At the ML-r²SCAN+rVV10 level, the (0001) La2RuIr5 surface (P-3m1, #164) shows a WF of 2.69 eV.

According to ML-r2SCAN, Ti10Ge5O27 (Cmmm, #65) has a B0 of 218 GPa.

According to ML-r²SCAN+U, GeTa2O7 (Pa-3, #205) has a ΔHf of -2.69 eV atom⁻¹.

According to ML-r²SCAN+rVV10, two-layer TiFeTe2 (remark: this method failed a lab check) has an interfacial work of separation of 0.351 J m⁻².

According to ML-r2SCAN, a dilute Ti solute in Au (P63/mmc) has an E_sol relative to the pure solute element of -1.10 eV.

At the ML-HSE06 level, C11H15FN2O5 (C2, #5) shows an estimated bandgap energy of 5.29 eV.

According to ML-r2SCAN, melt-quenched amorphous La0.75Si0.25O1.625 (remark: a learned potential made the glass) has an estimated gap with tail states of 4.16 eV.

At the ML-r2SCAN level, a-Fe0.61Co0.17Ta0.04B0.18 (remark: a learned potential made the glass; the modulus is about 15% above a fully relaxed glass's) shows a Young's modulus E of 174 GPa.

According to ML-RPBE, the (100) Cu2MnTe3 surface (Imm2, #44) has a ΔE_H (RPBE) of 0.35 eV.

According to ML-r²SCAN+rVV10, RbRhTe2 (P-3m1) has a ΔHf of -0.71 eV atom⁻¹.

According to ML-r2SCAN, Hf2Au on Ge(111) has an energy per unit interface area of 0.29 J m⁻².

According to ML-r2SCAN, melt-quenched amorphous scandium silicon titanium oxynitride (Si/(Sc+Si+Ti) = 0.33, Ti/(Sc+Si+Ti) = 0.13, N/(N+O) = 0.39) (remark: a learned potential made the glass) has an estimated gap with tail states of 2.42 eV.

At the ML-r2SCAN level, CsHf7SbN7F13 (C2/c, #15) shows an ion-clamped dielectric constant of 3.44.

At the ML-r²SCAN+rVV10 level, BeTe(110)/RbF(100) (remark: this method failed a lab check) shows a separation work of 0.14 J m⁻².

At the ML-GW (G₀W₀@r²SCAN) level, Lu4Th3O12 (P-1, #2) shows an estimated bandgap energy of 6.40 eV.

At the ML-r2SCAN level, ScAu on O-terminated diamond(111) shows an energy per unit interface area of -6.63 J m⁻².

According to ML-r²SCAN+rVV10, Zn(0001) on HfO2(110) (polar orthorhombic hafnia structure) (remark: this method failed a lab check) has an ideal work of separation (W_sep) of 0.99 J m⁻².

At the ML-r²SCAN+rVV10 level, the HfSiS/single-layer antimonene contact shows a work per unit area to rigidly separate the interface of 0.28 J m⁻².

At the ML-r²SCAN+rVV10 level, melt-quenched amorphous Sb0.28Te0.32Se0.4 (remark: a learned potential made the glass) shows a per-atom formation energy of -0.06 eV atom⁻¹.

According to an ML model of the study of a defect (r²SCAN+rVV10, against HSE06's band edges), Se_{I} in Cs2AgI3 (Pnma, #62) (remark: further charges may be stable) has a defect formation energy at mid-gap under the most favorable growth conditions of 0.74 eV.

According to ML-r²SCAN with HSE06 band edges, Hf2Ga on β-Ga2O3(100) (remark: this method failed a lab check) has a φBn of 0.05 eV.

At the ML-r²SCAN+rVV10 level, SrHfSiO5 (C2/c, #15) shows an effective hole mass of 2.41 m₀.

According to ML-HSE06, SrNa2F4 (C2/m) has an estimated bandgap energy of 8.10 eV.

At the ML-r²SCAN+rVV10 with HSE06 band edges level, BaGeO3(001) covered by BaO2(001) shows a valence band step from BaGeO3 to BaO2 of 1.52 eV.

According to ML-r2SCAN, the (01-11) surface of Mo2W2C3O2 (P3m1) has a WF of 4.90 eV.

At the ML-r²SCAN, without spin-orbit coupling, averaged at 300 K, over all directions level, LaBiS3 (P21/c) shows an average hole effective mass of 0.96 m₀.

At the ML-r2SCAN level, melt-quenched amorphous silicon yttrium oxynitride (Y/(Si+Y) = 0.22, N/(N+O) = 0.46) (remark: a learned potential made the glass) shows a static relative permittivity εr of 9.4.

According to ML-r2SCAN, LaAu3 (Fm-3m, #225) has a B0 of 93 GPa.

At the ML-r²SCAN+rVV10 level, the (011) InIr3Te2Se3 surface (P212121, #19) shows a specific surface energy of 1.16 J m⁻².

At the ML-r²SCAN+rVV10 with HSE06 band edges level, Hf(10-10)/In2O3(110) (remark: this method failed a lab check) shows a φBn of -0.59 eV.

At the ML-HSE06 level, Cl_{O} in O (oxygen) (P3121, #152) (remark: further charges may be stable) shows an E(0/−) - E_VBM of 3.14 eV.

At the ML-r2SCAN level, the (100) surface of NaCaTlSn (F-43m) shows an ionization potential (IP) of 3.06 eV.